Machine-learning estimates, not calculations

{"formula": "ZnGaInO4", "sg": "P2/m, #10", "case": "F_O-Nb_In pair, chemically ordered alloy", "xc": "ML-predicted HSE", "pair binding energy (Fermi level at the valence band maximum, energy released on pairing) [eV]": -0.61}
{"formula": "GaP", "case": "Na_Ga-N_i pair", "xc": "ML-predicted HSE", "remark": "shallow levels aren't counted", "(0/+1) charge transition level above the VBM [eV]": 0.17}
{"formula": "rutile TiO2", "sg": "P42/mnm", "case": "Si on Ti's site next to Sr on Ti's site", "xc": "estimated HSE", "pair binding energy (Si_Ti (q = 0) + Sr_Ti (q = -2) -> (Si_Ti–Sr_Ti) (q = -2), energy released on pairing) [eV]": 0.29}
{"formula": "MgO", "case": "Ag_Mg-Vac_O pair", "xc": "ML-predicted HSE", "pair binding energy (Ag_Mg (q = -1) + Vac_O (q = +1) -> (Ag_Mg–Vac_O) (q = 0), energy released on pairing) [eV]": 1.25}
{"formula": "ZrHfO4", "sg": "Pc, #7", "case": "In_Hf-W_Hf pair, chemically ordered alloy", "xc": "ML-predicted HSE", "pair binding energy (In_Hf (q = -1) + W_Hf (q = 0) -> (In_Hf–W_Hf) (q = -1), energy released on pairing) [eV]": 0.04}
{"formula": "monoclinic ZrO2", "case": "I_O-F_i pair", "xc": "ML-HSE", "pair binding energy (I_O (q = -1) + F_i (q = -1) -> (I_O–F_i) (q = -2), energy released on pairing) [eV]": 0.62}
{"formula": "4H-SiC", "sg": "P6_3mc, #186", "case": "Mg_Si-Sb_C pair", "xc": "ML-estimated HSE", "remark": "shallow levels aren't counted", "(+1/+2) charge transition level above the VBM [eV]": 0.26}
{"formula": "diamond cubic Si", "sg": "Fd-3m", "case": "Bi on Si's site next to vanadium (V, which isn't a vacancy) on Si's site", "xc": "ML-estimated HSE", "remark": "shallow levels aren't counted", "(+1/+2) charge transition level above the VBM [eV]": 0.17}
{"formula": "CdTe", "case": "C_Te-K_i pair", "xc": "surrogate HSE", "remark": "shallow levels aren't counted", "(-1/+1) charge transition level above the VBM [eV]": 0.22}
{"formula": "molybdenite (MoS2)", "sg": "P6_3/mmc, #194", "case": "Ga_Mo-Ge_Mo pair", "xc": "ML-predicted HSE", "remark": "shallow levels aren't counted", "(-3/-2) charge transition level above the VBM [eV]": 0.9}
{"formula": "Y3Al5O12", "sg": "Ia-3d", "case": "Ru migration by the interstitial mechanism, garnet, charge +3", "xc": "ML-estimated r²SCAN", "migration barrier [eV]": 1.37}
{"formula": "quartz (SiO2)", "sg": "P3_221, #154", "case": "Ca_Si-N_i pair", "xc": "estimated HSE", "pair binding energy (Ca_Si (q = -1) + N_i (q = 0) -> (Ca_Si–N_i) (q = -1), energy released on pairing) [eV]": 3.08}
{"formula": "β-Ga2O3", "sg": "C2/m", "case": "Si on O's site next to interstitial H", "xc": "ML-estimated HSE", "remark": "shallow levels aren't counted", "(-1/+1) charge transition level above the VBM [eV]": 2.94}
{"formula": "tungstenite (WS2)", "sg": "P6_3/mmc, #194", "case": "Ga_W-O_S pair", "xc": "ML-predicted HSE", "pair binding energy (Ga_W (q = -2) + O_S (q = 0) -> (Ga_W–O_S) (q = -2), energy released on pairing) [eV]": 0.24}
{"formula": "monoclinic HfO2", "sg": "P2_1/c, #14", "case": "Zr_Hf-Na_i pair", "xc": "estimated HSE", "pair binding energy (neutral defects, energy released on pairing) [eV]": 0.33}
{"formula": "zinc-blende GaAs", "sg": "F-43m", "case": "Si on As's site next to interstitial Co", "xc": "surrogate HSE", "pair binding energy (Si_As (q = -1) + Co_i (q = +1) -> (Si_As–Co_i) (q = 0), energy released on pairing) [eV]": 0.48}
{"formula": "bixbyite Y2O3", "sg": "Ia-3, #206", "case": "As diffusing interstitially, 5+ charge state", "xc": "surrogate HSE", "migration barrier [eV]": 2.36}
{"formula": "C", "sg": "Fd-3m", "case": "Lu migration by the interstitial mechanism, diamond-cubic, charge +1", "xc": "ML-predicted r²SCAN", "migration barrier [eV]": 3.22}
{"formula": "theta-Al2O3", "sg": "C2/m", "case": "F on O's site next to interstitial Cr", "xc": "surrogate HSE", "pair binding energy (F_O (q = -1) + Cr_i (q = 0) -> (F_O–Cr_i) (q = -1), energy released on pairing) [eV]": 1.38}
{"formula": "zinc-blende SiGe", "sg": "F-43m", "case": "In on Si's site next to a vacancy of Si, an ordered alloy", "xc": "ML-HSE", "pair binding energy (neutral defects, energy released on pairing) [eV]": 0.7}
{"formula": "zircon-type HfSiO4", "case": "Zn_Hf-Fe_i pair", "xc": "surrogate HSE", "pair binding energy (Zn_Hf (q = -2) + Fe_i (q = 0) -> (Zn_Hf–Fe_i) (q = -2), energy released on pairing) [eV]": 0.52}
{"formula": "Ge", "sg": "Fd-3m", "case": "Te migration by the vacancy mechanism, diamond-cubic, on Ge's site, paired with a vacancy of Ge, charge 0", "xc": "ML-HSE", "migration barrier [eV]": 1.26}
{"formula": "AlN", "case": "Ge_Al-C_i pair", "xc": "ML-predicted HSE", "pair binding energy (Ge_Al (q = +1) + C_i (q = +1) -> (Ge_Al–C_i) (q = +2), energy released on pairing) [eV]": -0.52}
{"formula": "WC-type TaN", "sg": "P-6m2, #187", "case": "migration of the B_Ta–Vac_Ta pair", "xc": "ML-estimated r²SCAN", "migration barrier [eV]": 3.31}